Estimated by a model fitted to DFT

hexagonal AuSn(0001)/tetragonal WSi2(110) by surrogate r2SCAN+rVV10 => W_sep 2.48 J/m2
hexagonal Cr2AlC(0001)/rhombohedral RbSmS2(10-14) by surrogate r2SCAN+rVV10 (remark: this method failed a lab check: work of separation) => W_sep 1.89 J/m2
α-Tl(10-10)/face-centered cubic Au(100) by surrogate r2SCAN+rVV10 => W_sep 1.72 J/m2
Fm-3m YSe(100) on Pm-3m ScAl3(111) by surrogate r2SCAN+rVV10 => W_sep 1.4 J/m2
tetragonal NbRu(111)/NiAs-type RhTe(10-10) by surrogate r2SCAN+rVV10 => W_sep 2.75 J/m2
Ni(001)/NaF(110) interface by surrogate r2SCAN+rVV10 (remark: this method failed a lab check: a work of adhesion's change between two substrates) => W_sep 0.68 J/m2
cubic AuZn(110)/orthorhombic Sc2S3(001) by surrogate r2SCAN+rVV10 (remark: this method failed a lab check: work of separation) => W_sep 0.95 J/m2
W(110)/MoSi2(110) interface by surrogate r2SCAN+rVV10 (remark: this method has passed no lab check, and failed one on pairs that react) => W_sep 5.04 J/m2
P-31m Ta2N(0001) on R-3m AgScO2(0001) by surrogate r2SCAN+rVV10 (remark: this method failed a lab check: work of separation) => W_sep 2.58 J/m2
L12 ThRh3(111)/hexagonal PtSb(10-10) by surrogate r2SCAN+rVV10 => W_sep 2.51 J/m2
orthorhombic Y3TaO7(110)/cubic BeSe(111)A by surrogate r2SCAN+rVV10 => W_sep 1.89 J/m2
CuAu-type NbIr(100)/rhombohedral PdCoO2(01-12) by surrogate r2SCAN+rVV10 => W_sep 3.99 J/m2
hexagonal Hf2S(0001)/cubic PrB6(111) by surrogate r2SCAN+rVV10 => W_sep 3.51 J/m2
orthorhombic CaTiO3(010)/tetragonal Cu2ZnGeS4(001) by surrogate r2SCAN+rVV10 => W_sep 0.98 J/m2
face-centered cubic Rh(111)/cubic MgAl2O4(100) by surrogate r2SCAN+rVV10 (remark: this method failed a lab check: work of separation) => W_sep 1.56 J/m2
cubic V3Si(100)/cubic BaS(100) by surrogate r2SCAN+rVV10 (remark: this method failed a lab check: work of separation) => W_sep 1.8 J/m2